A fitted model's guesses for real and hypothetical materials

ML-r2SCAN meta-GGA run on YGa4Zn5 in P4/mmm finished: vF,rms = 9.5 ×10⁵ m/s
ML-r2SCAN meta-GGA run on monoclinic Sr2AuSn in No. 11 finished: vF,rms = 3.75 ×10⁵ m/s
ML-r2SCAN meta-GGA run on monoclinic Ca3Ru4Sn7 in No. 12 finished: vF,rms = 3.11 ×10⁵ m/s
ML-r2SCAN meta-GGA run on tetragonal La3Al2Ag2Sn2Rh8 in No. 111 finished: vF,rms = 4.31 ×10⁵ m/s
ML-r2SCAN meta-GGA run on tetragonal ZnCo4C4 in No. 137 finished: vF,rms = 2.43 ×10⁵ m/s
ML-r2SCAN+rVV10 run on tetragonal Ag2BiCl6 in No. 136 finished: vF,rms = 1.62 ×10⁵ m/s
ML-r2SCAN meta-GGA run on Hf3ZrSn2C2 in P3m1 finished: vF,rms = 6.75 ×10⁵ m/s
ML-r2SCAN meta-GGA run on orthorhombic Zr3Sc in No. 59 finished: vF,rms = 3.60 ×10⁵ m/s
ML-r2SCAN meta-GGA run on EuLa6Mg5 in Cmmm finished: vF,rms = 2.08 ×10⁵ m/s
ML-r2SCAN meta-GGA run on hexagonal Zr4Rh5 in No. 193 finished: vF,rms = 3.11 ×10⁵ m/s
ML-r2SCAN meta-GGA run on monoclinic La6Pt3Rh in No. 11 finished: vF,rms = 2.31 ×10⁵ m/s
ML-r2SCAN meta-GGA run on Hf8Sc8P5N5 in P63mc finished: vF,rms = 2.36 ×10⁵ m/s